Surrogate-model predictions

{"compound": "BaNbO3(110) [Pm-3m] on CaZrO3(100) [Pnma]", "method": "surrogate r²SCAN+rVV10", "remark": "this method failed a lab check: work of separation", "W_sep [J/m2]": 3}
{"compound": "Co2MnGe(110) [Fm-3m] on HfO2(110) [Fm-3m]", "method": "surrogate r²SCAN+rVV10", "remark": "this method failed a lab check: work of separation", "W_sep [J/m2]": 1.7}
{"compound": "IrO2(110) [P42/mnm] on HfSe3(001) [P21/m]", "method": "surrogate r²SCAN+rVV10", "remark": "this method failed a lab check: work of separation", "W_sep [J/m2]": 0.7}
{"compound": "Cu(111) [Fm-3m] on NbB(001) [Cmcm]", "method": "surrogate r²SCAN+rVV10", "W_sep [J/m2]": 3.6}
{"compound": "P-3m1 Sc2C(01-11) on Pm-3m LaAlO3(110)", "method": "surrogate r²SCAN+rVV10", "remark": "this method failed a lab check: work of separation", "W_sep [J/m2]": 1.8}
{"compound": "Ti2AlN(0001) [P63/mmc] on Zr2Ni(110) [I4/mcm]", "method": "surrogate r²SCAN+rVV10", "W_sep [J/m2]": 4}
{"compound": "Ni3Ge(111) [Pm-3m] on Mg2Si(111) [Fm-3m]", "method": "surrogate r²SCAN+rVV10", "remark": "this method failed a lab check: work of separation", "W_sep [J/m2]": 1.9}
{"compound": "LiI(110) [Fm-3m] on Ca2PI(10-14) [R-3m]", "method": "surrogate r²SCAN+rVV10", "W_sep [J/m2]": 0.4}